These calculated values have been blurred a little, so none is exact.

Approximate dielectric-dependent hybrid + spin-orbit coupling | the junction between SrHfO3 and LaScO3, coherently strained to (001)-oriented BaSnO3 (remark: this method failed a lab check: barrier for electrons) | electron barrier from the first layer into the second | about 0.30 eV
The approximate HSE06 + spin-orbit coupling electron barrier from the first layer into the second for Zn0.25Cd0.5Mg0.25Te/Hg0.625Zn0.375Te on Cd0.375Mg0.625Te(110) is -0.8 eV.
For the electron barrier from the first layer into the second of the junction between AlGaAs (Al content 87.5%) and AlGaAs (Al content 37.5%), coherently strained to (001)-oriented GaAs, approximate HSE06 + spin-orbit coupling yields 0.3 eV.
For the electron barrier from the first layer into the second of the junction between InP and InAlAs (In content 81.25%), coherently strained to (110)-oriented InP, approximate HSE06 + spin-orbit coupling yields about -0.15 eV.
Property: electron barrier from the first layer into the second; system: KNbO3/Ca0.5Pb0.5ZrO3 on SrZr0.75Sn0.25O3(001) (remark: this method failed a lab check: barrier for electrons); approximate dielectric-dependent hybrid + spin-orbit coupling value: about 2.1 eV.
If you need the electron barrier from the first layer into the second for AlAs0.875P0.125/GaP0.75Sb0.25 on GaAs(110), approximate HSE06 + spin-orbit coupling gives 0.25 eV.
Going by approximate HSE06 + spin-orbit coupling, the electron barrier from the first layer into the second for the junction between In0.1875Ga0.8125P0.1875Sb0.8125 and GaSb, coherently strained to (001)-oriented GaSb should be about 0.39 eV.
Approximate HSE06 + spin-orbit coupling predicts the electron barrier from the first layer into the second for the junction between In0.3125Ga0.6875As0.4375Sb0.5625 and GaAsSb (Sb content 81.25%), coherently strained to (001)-oriented InAs to be about 0.46 eV.
With exchange and correlation described by approximate HSE06 + spin-orbit coupling, the electron barrier from the first layer into the second for the junction between In0.0625Ga0.9375P0.5625Sb0.4375 and In0.5Al0.3125Ga0.1875P, coherently strained to (001)-oriented GaAs is -0.1 eV.
What does approximate HSE06 + spin-orbit coupling give for the electron barrier from the first layer into the second of the junction between AlAsP (P content 50%) and InAlP (In content 6.25%), coherently strained to (001)-oriented GaP? -0.10 eV.
The electron barrier from the first layer into the second that approximate HSE06 + spin-orbit coupling assigns to the junction between In0.3125Al0.6875As0.875Sb0.125 and In0.5Ga0.5P0.75Sb0.25, coherently strained to (001)-oriented InP is -0.5 eV.
The predicted electron barrier from the first layer into the second for the junction between β-Al0.75In0.5Ga0.75O3 and β-(Al0.125Ga0.875)2O3, coherently strained to (001)-oriented β-Ga2O3, using approximate dielectric-dependent hybrid + spin-orbit coupling, is 0.33 eV.
For the electron barrier from the first layer into the second for the junction between GaAs and In0.5625Al0.4375As0.25P0.75, coherently strained to (001)-oriented GaAs, the approximate HSE06 + spin-orbit coupling value is 0.14 eV.
The approximate HSE06 + spin-orbit coupling data give the electron barrier from the first layer into the second for the junction between InAsSb (Sb content 18.75%) and InAs, coherently strained to (001)-oriented AlP0.125Sb0.875 as about 0.16 eV.
Approximate HSE06 + spin-orbit coupling predicts the electron barrier from the first layer into the second for the junction between ZnCdTe (Zn content 87.5%) and CdSSe (Se content 43.75%), coherently strained to (110)-oriented ZnTe to be about -1.28 eV.
The table lists the approximate HSE06 + spin-orbit coupling electron barrier from the first layer into the second for Al0.125Ga0.875As0.8125P0.1875/In0.25Al0.75As on GaAs(001) as about -0.13 eV.
Property: electron barrier from the first layer into the second; system: the junction between InAlAs (In content 56.25%) and InP, coherently strained to (110)-oriented InP; approximate HSE06 + spin-orbit coupling value: about -0.10 eV.
